Rough figures, taken from calculations and perturbed at random

{"formula": "α-Al2O3", "sg": "R-3c", "case": "nearest-neighbour pair of a vacancy left by a missing Al atom and Ca occupying one Al site", "xc": "approximate HSE06", "remark": "Ca_Al–v_Al(0) can rearrange into a lower defect; Ca_Al–v_Al(-1) can rearrange into a lower defect; Ca_Al–v_Al can rearrange into a lower defect", "position of the 0/-1 level above the VBM [eV]": 2.15}
{"formula": "wurtzite GaN", "case": "Ga vacancy", "xc": "approximate HSE06", "ε(-1/-2) referenced to the valence band edge [eV]": 2.23}
{"formula": "4H-SiC", "case": "Ge at a site normally held by Si in the first coordination shell of a vacancy left by a missing Si atom", "xc": "approximate HSE06", "remark": "Ge_Si–v_Si(0) can rearrange into a lower defect; Ge_Si–v_Si can rearrange into a lower defect", "transition level above valence band (0/-1) [eV]": 1.15}